Estimates, from a fitted model

Columns: ML-estimated lattice constant [Å]; ML-estimated formation energy [eV/atom]; ML-estimated Debye temperature θ_D [kelvins]; ML-estimated highest phonon frequency [wavenumbers]; ML-estimated bulk modulus B [GPa]
Pm-3m Er3In0.98Tl0.02N | 4.76 -1.1 302 355 97
P6_3/m AuGaBaO3F2 | 5.48 -2.2 274 745 72
Im-3 Ni0.4Pt0.6Sb3 | 8.8 -0.30 233 215 98
indium zinc bismuth oxide (InZnBiO4) (R-3m) | 5.14 -1.6 335 648 115